Crystal & Theory & Remark & Work of separation [J m⁻²] \\
\hline
RuAl(110) on AlF3(01−12) (rhombohedral trifluoride structure) & ML-r2SCAN+rVV10 & this method failed a lab check & 0.46 \\
Pt3Sn(111) on baddeleyite-type ZrO2(111) & ML-r2SCAN+rVV10 & this method failed a lab check & 0.99 \\
Al3Sc(111) on ZnO(10−10) & ML-r2SCAN+rVV10 & this method failed a lab check & 1.80 \\
Au(001) on W2C(111) & ML-r2SCAN+rVV10 & this method failed a lab check & 3.05 \\
Tl(0001) on HfSiO4(101) & ML-r2SCAN+rVV10 & this method failed a lab check & 0.72 \\
Nb(110) on NiSi(210) & ML-r2SCAN+rVV10 & this method failed a lab check & 4.01 \\
Ga(010) on TiSi-terminated Ti5Si3(0001) & ML-r2SCAN+rVV10 & this method failed a lab check & 2.46 \\
Ce(001) on WB(112) (α-MoB structure) & ML-r2SCAN+rVV10 & this method failed a lab check & 3.42 \\
Rh(111) on VC(110) & ML-r2SCAN+rVV10 & this method failed a lab check & 5.19 \\
Cd(0001) on PtCoO2(01−12) (delafossite structure) & ML-r2SCAN+rVV10 & this method failed a lab check & 1.49 \\
Sr(111) on YF3(001) (β-YF3 structure) & ML-r2SCAN+rVV10 & this method failed a lab check & 0.85 \\
Ce(001) on AlPO4(10−12) & ML-r2SCAN+rVV10 & this method failed a lab check & 1.26 \\
Bi(0001) on polar orthorhombic hafnia-type ZrO2(210) & ML-r2SCAN+rVV10 & this method failed a lab check & 0.48 \\
Os(0001) on W5Si3(101) & ML-r2SCAN+rVV10 & this method failed a lab check & 5.05 \\
Cu(111) on Ta2C(0001) & ML-r2SCAN+rVV10 & this method failed a lab check & 4.43 \\
CuAu(101) on CaTiO3(100) & ML-r2SCAN+rVV10 & this method failed a lab check & 0.84 \\